# Estimates from a network trained on simulations for known or invented materials (not first-principles results)

Sr2Ca6ZrSe8S2 in Cmmm was studied in ML-HSE06, where its estimated electronic band gap equals 2.21 eV.
glassy As5Ge4P11Se80 was studied in ML-r2SCAN (remark: a learned potential made the glass), where its static dielectric constant ε_0 equals 9.5.
Ti14Bi2C6N in R3 was studied in ML-r2SCAN, where its intrinsic resistivity at 300 K equals 79 uOhm cm.
Within ML-r2SCAN, SiO2/HfO2 (amorphous, oxide dipole layer with Ce/Sm = 75/25) (remark: a learned potential made the glass; this method failed a lab check; the HfO2 is largely crystalline) is found to have a shift in threshold voltage of -0.476 V.
the Hg0.375Zn0.0625Cd0.5625Se–In0.1875Ga0.8125As0.0625P0.125Sb0.8125 heterointerface grown on GaAs0.5Sb0.5(001) was studied in ML-HSE06 with spin–orbit coupling (remark: this method failed a lab check), where its valence-band offset (Hg0.375Zn0.0625Cd0.5625Se minus In0.1875Ga0.8125As0.0625P0.125Sb0.8125) equals -1.07 eV.
the PbTi0.25Hf0.75O3–LaSc0.5Al0.5O3 heterointerface grown on SrTiO3(001) was studied in an ML model of a dielectric-dependent hybrid with spin–orbit coupling (remark: this method failed a lab check), where its valence-band offset (PbHf0.75Ti0.25O3 minus LaAl0.5Sc0.5O3) equals 1.09 eV.
LaZrSc4Co4Sn3 in C2/m was studied in ML-r2SCAN, where its ΔE_f equals -0.46 eV per atom.
Al migration by the interstitial mechanism in YbTi2Al20 in Fd-3m (path: the easiest) was studied in ML-r²SCAN on a learned potential's paths, where its diffusion energy barrier equals 0.41 eV.
a Pd(111)/Pd2Si(10−11) (Fe2P structure) stack was studied in ML-r²SCAN+rVV10 (remark: this method failed a lab check), where its interfacial cleavage energy equals 3.25 J/m2.
Within ML-HSE06, the LiNd3GeTe7(10-10) surface in P63 (from the bulk band edges) (remark: 4f levels left out) is found to have a VBM depth below vacuum of 5.03 eV.
Within ML-r2SCAN, K4CaHgW6O22 in P1 is found to have a m_h of 7.3 m_0.
Within ML-HSE06 with spin–orbit coupling, the GaSb–In0.25Al0.75As0.6875Sb0.3125 heterointerface grown on Zn0.875Cd0.125Te(001) (remark: this method failed a lab check) is found to have a valence-band offset (GaSb minus In0.25Al0.75As0.6875Sb0.3125) of 0.57 eV.